Surrogate-model predictions:

When rhombohedral NaHoS2(10-14) on a monoclinic Ba2Bi2O5(10-1) substrate is calculated with ML-r²SCAN+rVV10 with HSE06 band edges (remark: 4f levels left out), the valence offset (film less substrate) is 0.59 eV.

We ran ML-r²SCAN+rVV10 with HSE06 band edges on trigonal SnSe2(0001) on a cubic Si(100) substrate, fit 3 and found that its valence offset (film less substrate) is -0.26 eV.

When cubic ZnFe2O4(110) on a monoclinic MgGeO3(110) substrate is calculated with ML-r²SCAN+rVV10 with HSE06 band edges, the valence offset (film less substrate) is 1.25 eV.

When wurtzite-derived Mg2PN3(100) on a hexagonal ZnO(10-10) substrate is calculated with ML-r²SCAN+rVV10 with HSE06 band edges, the valence offset (film less substrate) is 0.96 eV.

When tetragonal AlInP2(100) [zincblende (110)] on a trigonal CaMg2Sb2(10-11) substrate is calculated with ML-r²SCAN+rVV10 with HSE06 band edges, the valence offset (film less substrate) is -0.85 eV.

When cubic BaZrO3(110) on a tetragonal GeO2(110) substrate, fit 2 is calculated with ML-r²SCAN+rVV10 with HSE06 band edges, the valence offset (film less substrate) is 0.10 eV.

We ran ML-r²SCAN+rVV10 with HSE06 band edges on P-4m2 InGaAs2(112) [zincblende (110)] on Ia-3 Y2O3(110) and found that its valence offset (film less substrate) is 2.81 eV.

When cubic InSb(111)A on a trigonal GeO2(10-11) substrate is calculated with ML-r²SCAN+rVV10 with HSE06 band edges, the valence offset (film less substrate) is 4.10 eV.

When palmierite-type Sr3V2O8(0001) on a palmierite-type Ba3P2O8(0001) substrate is calculated with ML-r²SCAN+rVV10 with HSE06 band edges, the valence offset (film less substrate) is 0.12 eV.

We ran ML-r²SCAN+rVV10 with HSE06 band edges on cubic MgTe2(110) on a tetragonal GeO2(100) substrate and found that its valence offset (film less substrate) is 3.29 eV.

When trigonal Si3N4(10-10) on a monoclinic Y2SiO5(10-1) substrate is calculated with ML-r²SCAN+rVV10 with HSE06 band edges, the valence offset (film less substrate) is 1.91 eV.

When cubic GaP(110) on a monoclinic ZrS3(001) substrate is calculated with ML-r²SCAN+rVV10 with HSE06 band edges, the valence offset (film less substrate) is 1.04 eV.

When cubic AlP(110) on a tetragonal HfO2(100) substrate is calculated with ML-r²SCAN+rVV10 with HSE06 band edges, the valence offset (film less substrate) is 3.35 eV.

When P4mm PbTiO3(100) on I4/mmm La2O2Te(101) is calculated with ML-r²SCAN+rVV10 with HSE06 band edges, the valence offset (film less substrate) is -1.49 eV.

When orthorhombic Cs2P3(001) on a cubic CsPbCl3(110) substrate is calculated with ML-r²SCAN+rVV10 with HSE06 band edges, the valence offset (film less substrate) is 1.93 eV.

When I41/amd TaBO4(110) on P4mm BaTiO3(100) is calculated with ML-r²SCAN+rVV10 with HSE06 band edges, the valence offset (film less substrate) is -0.75 eV.

When tetragonal PbClF(001) on a tetragonal TeO2(101) substrate is calculated with ML-r²SCAN+rVV10 with HSE06 band edges, the valence offset (film less substrate) is -0.55 eV.

When rhombohedral MoS2(0001) on a tetragonal CuGaS2(103) substrate is calculated with ML-r²SCAN+rVV10 with HSE06 band edges, the valence offset (film less substrate) is 0.19 eV.

We ran ML-r²SCAN+rVV10 with HSE06 band edges on cubic K2O(110) on a cubic PbS(100) substrate and found that its valence offset (film less substrate) is -1.15 eV.

We ran ML-r²SCAN+rVV10 with HSE06 band edges on monoclinic SrNb2O6(010) on a tetragonal CdZnTe2(001) [zincblende (100)] substrate and found that its valence offset (film less substrate) is -3.30 eV.

When P4/nmm ThOS(001) on I41/a SrZnF4(001) is calculated with ML-r²SCAN+rVV10 with HSE06 band edges, the valence offset (film less substrate) is 4.16 eV.

We ran ML-r²SCAN+rVV10 with HSE06 band edges on cubic CdS(110) on a cubic BeSe(110) substrate, fit 2 and found that its valence offset (film less substrate) is -0.58 eV.

We ran ML-r²SCAN+rVV10 with HSE06 band edges on C2/m Lu2Si2O7(010) on R-3 SbI3(0001), fit 2 and found that its valence offset (film less substrate) is -0.40 eV.

We ran ML-r²SCAN+rVV10 with HSE06 band edges on rhombohedral GeSb2Te4(0001) on a monoclinic InTaO4(110) substrate, fit 2 and found that its valence offset (film less substrate) is 3.03 eV.